Machine-learning estimates (not simulated directly):

Calculations on the hydrogen interstitial in monoclinic BS2 in P21/c with ML-r2SCAN+rVV10 with HSE06 band edges (remark: further charges may be stable) yield a (−/0) charge transition level above the VBM of 1.60 eV. Calculations on a vacant tellurium site in rhombohedral MgZnTeSe in R3m with ML-DD-RSH-CAM (remark: further charges may be stable) yield a (−/0) charge transition level above the VBM of 2.40 eV. With ML-DD-RSH-CAM, we obtain for a bromine-on-nitrogen antisite in triclinic C6H4BrNO3 in P1 (remark: further charges may be stable) a (−/0) charge transition level above the VBM of 3.42 eV. Calculations on a vacant molybdenum site in hexagonal ordered W0.25Mo0.75Se2 in P-6m2 with ML-r2SCAN+rVV10 with HSE06 band edges (remark: further charges may be stable) yield a (−/0) charge transition level above the VBM of 0.49 eV.